Machine-learning estimates, not calculations

Q: What does ML-estimated r2SCAN+rVV10 give for a film of Ca4P2O(110) on Sr2NI(10-14)?
A: The work of separation is 0.56 J/m^2.

Q: What does ML-estimated r2SCAN+rVV10 give for Cmcm HfGe2(010) on Fm-3m HoTe(100)?
A: The work of separation is 1.59 J/m^2.

Task: estimate the ML-estimated r2SCAN+rVV10 result for a film of Ba2In2O5(100) on InP(110).
Answer: work of separation 2.19 J/m^2

Q: What does ML-estimated r2SCAN+rVV10 give for a film of LaYO3(001) on TiS3(10-1)?
A: The work of separation is 0.68 J/m^2.

Q: What does ML-estimated r2SCAN+rVV10 give for a film of Cu3Au(100) on monoclinic HfZrO4(001) [ferroelectric hafnia (100)] (remark: this method failed a lab check: work of separation)?
A: The work of separation is 1.31 J/m^2.

Task: estimate the ML-estimated r2SCAN+rVV10 result for a film of CuInSe2(101) on ScNbO4(010).
Answer: work of separation 0.46 J/m^2

Task: estimate the ML-estimated r2SCAN+rVV10 result for a film of CuSe2(101) on Rh(100).
Answer: work of separation 2.71 J/m^2

Q: What does ML-estimated r2SCAN+rVV10 give for a film of YB4(100) on Y2BiO2(101)?
A: The work of separation is 2.5 J/m^2.